The following values are all machine-learning estimates of the named functional's results, rather than calculations or measurements. Some random noise has been added.

The value we adopt for the ML-predicted HSE06 interstitial-to-cluster binding energy of the complex formed when an interstitial Ta atom joins the dopant-decorated vacancy B3V in Ge (remark: all defects neutral) is 5.48 eV.
For a film of Ru(0001) on tugarinovite-type MoO2(-101) with 8.6e14 Al atoms per square centimetre at the interface (remark: this method has passed no lab check, and failed one on pairs that react), the work of adhesion (energy per area to part the interface into relaxed surfaces, leaving the impurity where the energy is lower) expected from ML-predicted r2SCAN+rVV10 is 2.6 J/m2.
Evaluating the attachment energy (one extra neutral interstitial joining a neutral cluster, positive if bound) for the defect in silicon made by adding the Ti_i defect to a vacancy with one Sb on neighbouring lattice sites with ML-predicted HSE06 gives 2.6 eV.
Density functional theory with ML-predicted HSE06 puts the pair binding energy (neutral charge states, negative if unbound) for a single vanadium interstitial with an extra Nb atom between lattice sites as its nearest neighbour in zinc-blende InP at about 1.7 eV.
The ML-predicted r2SCAN data give the segregation energy for Be substituting for Si at the buried interface of Nb3Ge (A15)-covered Si(001) (remark: an idealized interface) as -1.96 eV.
When one Bi atom in place of a host Ge atom at the Sn/Ge(001) interface (remark: an idealized interface) is treated with ML-predicted r2SCAN, the bulk-to-interface transfer energy (dopant energy at the best interface site minus that in the semiconductor) is -1.2 eV.
We consider a pair of adjacent defects in monolayer WS2 comprising one Co atom adsorbed on the sheet and an added Nb atom on top of the layer, for which the ML-predicted HSE06 binding energy (cost of moving the two defects far apart, all species neutral) is 1.73 eV.
The neutral-pair binding energy (positive when the pair is more stable than its separate neutral parts) obtained with ML-predicted HSE06 for one F atom in an interstitial position and a single Na atom replacing Mo in adjacent positions in the MoS2 (P63/mmc) lattice is 1.00 eV.
ML-predicted HSE06 | an extra Zn atom between lattice sites bound to a vacant site bordered by three Al in substitutional positions in Ge | sequential binding energy (energy with which the preformed neutral cluster holds one further neutral interstitial) | about 2.96 eV
In the ML-predicted HSE06 description of the nearest-neighbour pair of the Ba_Ge substitutional defect and one S atom in place of a host Ge atom in Ge (Fd-3m), the defect binding energy (pair and separate parts all uncharged, positive means bound) is about 2.5 eV.
Applied to the first-neighbour pair formed by one Re atom in place of a host N atom and Cu at a site normally held by N in Si2N2O, ML-predicted HSE06 gives the binding energy (cost of moving the two defects far apart, all species neutral) as 1.1 eV.
